Machine-learning estimates, not calculations

Q: What does surrogate r2SCAN+rVV10 give for NiB(010) (Cmcm) on top of AlP(110) (F-43m) (remark: this method failed a lab check: work of separation)?
A: The work of separation is 1.47 J m-2.

Task: estimate the surrogate r2SCAN+rVV10 result for Rh(001) on Ta-ended TaN(10−11) (tungsten carbide structure) (remark: this method has passed no lab check, and failed one on pairs that react).
Answer: work of separation 5.37 J m-2

Task: estimate the surrogate r2SCAN+rVV10 result for ScAlN$_{2}$(110) (Pmc2$_{1}$) [wurtzite (10-10)] on top of CrSBr(001) (Pmmn).
Answer: work of separation 0.44 J m-2

Task: estimate the surrogate r2SCAN+rVV10 result for RhTe(10-10) (P6$_{3}$/mmc) on top of CoPt(101) (P4/mmm).
Answer: work of separation 1.67 J m-2

Task: estimate the surrogate r2SCAN+rVV10 result for PaIr$_{3}$(110) (Pm-3m) on top of TiAlN$_{2}$(110) (P4/mmm) [rock salt (100)].
Answer: work of separation 3.02 J m-2

Q: What does surrogate r2SCAN+rVV10 give for Pd(110) (Fm-3m) on top of FeCo(110) (Pm-3m)?
A: The work of separation is 4.06 J m-2.

Q: What does surrogate r2SCAN+rVV10 give for Fm-3m Co2MnSi(110) on Fm-3m LiBr(100) (remark: this method failed a lab check: work of separation)?
A: The work of separation is 0.4 J m-2.

Task: estimate the surrogate r2SCAN+rVV10 result for Pd$_{2}$Si(10-10) (P-62m) on top of CdTe(110) (F-43m) (remark: this method failed a lab check: work of separation).
Answer: work of separation 1.21 J m-2

Q: What does surrogate r2SCAN+rVV10 give for Ba$_{2}$BiSbO$_{6}$(01-12) (R-3) on top of MgSiAs$_{2}$(101) (I-42d)?
A: The work of separation is 1.46 J m-2.

Task: estimate the surrogate r2SCAN+rVV10 result for Fm-3m ThP(100) on P42/mnm TiO2(100) (remark: this method failed a lab check: work of separation).
Answer: work of separation 1.36 J m-2

Q: What does surrogate r2SCAN+rVV10 give for the Pd(111)/Ga$_{2}$O$_{3}$(11−20) (corundum type) interface (remark: this method failed a lab check: a work of adhesion's change between two substrates)?
A: The work of separation is 1.49 J m-2.

Task: estimate the surrogate r2SCAN+rVV10 result for Fe$_{4}$N(110) (Pm-3m) on top of NdCd(100) (Pm-3m).
Answer: work of separation 3.36 J m-2

Task: estimate the surrogate r2SCAN+rVV10 result for CdSe(110) (F-43m) on top of BaBiO$_{3}$(111) (C2/m).
Answer: work of separation 0.77 J m-2

Q: What does surrogate r2SCAN+rVV10 give for K$_{2}$PdCl$_{6}$(100) (Fm-3m) on top of Ca$_{4}$Bi$_{2}$O(001) (I4/mmm)?
A: The work of separation is 0.4 J m-2.

Q: What does surrogate r2SCAN+rVV10 give for La(100) (Fm-3m) on top of Ir(111) (Fm-3m)?
A: The work of separation is 4.32 J m-2.

Q: What does surrogate r2SCAN+rVV10 give for the Nb(110)/Al-terminated 312 MAX-type Ti$_{3}$AlC$_{2}$(0001) interface (remark: this method has passed no lab check, and failed one on pairs that react)?
A: The work of separation is 3.93 J m-2.

Task: estimate the surrogate r2SCAN+rVV10 result for SrTl(111) (Pm-3m) on top of BN(0001) (P6$_{3}$/mmc) (remark: this method failed a lab check: work of separation).
Answer: work of separation 0.39 J m-2

Task: estimate the surrogate r2SCAN+rVV10 result for Ta$_{4}$AlC$_{3}$(0001) (P6$_{3}$/mmc) on top of Y$_{3}$Ge$_{5}$(011) (Fdd2).
Answer: work of separation 3.56 J m-2

Task: estimate the surrogate r2SCAN+rVV10 result for Fm-3m Na2O(111) on C2/m Zn2V2O7(110).
Answer: work of separation 0.65 J m-2

Q: What does surrogate r2SCAN+rVV10 give for PtCoO$_{2}$(01-12) (R-3m) on top of BaZnO$_{2}$(01-12) (P3$_{1}$21) (remark: this method failed a lab check: work of separation)?
A: The work of separation is 1.33 J m-2.

Task: estimate the surrogate r2SCAN+rVV10 result for MnIr(112) (P4/mmm) on top of Cu(111) (Fm-3m).
Answer: work of separation 3.38 J m-2

Q: What does surrogate r2SCAN+rVV10 give for YSF(10-10) (P6$_{3}$/mmc) on top of ThOTe(001) (P4/nmm)?
A: The work of separation is 0.31 J m-2.

Q: What does surrogate r2SCAN+rVV10 give for Y$_{5}$Si$_{3}$(0001) (P6$_{3}$/mcm) on top of Na$_{2}$Se(111) (Fm-3m) (remark: this method failed a lab check: work of separation)?
A: The work of separation is 1.02 J m-2.

Q: What does surrogate r2SCAN+rVV10 give for P-3m1 Co2AlSi2(11-20) on P-4m2 CdZnTe2(001) [zincblende (100)] (remark: this method failed a lab check: work of separation)?
A: The work of separation is 0.91 J m-2.

Task: estimate the surrogate r2SCAN+rVV10 result for Ni(001) on WSi2(001) (molybdenum disilicide structure) (remark: this method has passed no lab check, and failed one on pairs that react).
Answer: work of separation 4.93 J m-2

Task: estimate the surrogate r2SCAN+rVV10 result for Ti(10-11) (P6$_{3}$/mmc) on top of SmSF(001) (P4/nmm) (remark: this method failed a lab check: work of separation).
Answer: work of separation 2.79 J m-2

Q: What does surrogate r2SCAN+rVV10 give for Pca21 HfO2(100) on P-1 Ca2V2O7(101)?
A: The work of separation is 1.17 J m-2.

Task: estimate the surrogate r2SCAN+rVV10 result for Al(110) (Fm-3m) on top of NdPt$_{2}$(110) (Fd-3m).
Answer: work of separation 3.75 J m-2

Q: What does surrogate r2SCAN+rVV10 give for Pm-3m Ba3SnO(111) on Fd-3m Ge(111) (remark: this method failed a lab check: work of separation)?
A: The work of separation is 1.98 J m-2.

Task: estimate the surrogate r2SCAN+rVV10 result for La(0001) (P6$_{3}$/mmc) on top of RbCl(100) (Fm-3m) (remark: this method failed a lab check: work of separation).
Answer: work of separation 0.3 J m-2

Task: estimate the surrogate r2SCAN+rVV10 result for I41/amd Mo2N(001) on Fm-3m Fe3Al(100).
Answer: work of separation 5.15 J m-2

Q: What does surrogate r2SCAN+rVV10 give for La$_{3}$TaO$_{7}$(001) (Cmcm) on top of GaP(110) (F-43m)?
A: The work of separation is 1.31 J m-2.